ML-r²SCAN gives Co3 Pt4 Rh1 [R$\bar{3}$m] a lead of parallel spins over the best other order of 8 meV per magnetic atom. ML-r²SCAN gives Ge2 Mg1 Mn1 Na1 [I$\bar{4}$m2] a hydrostatic bulk modulus of 46 GPa.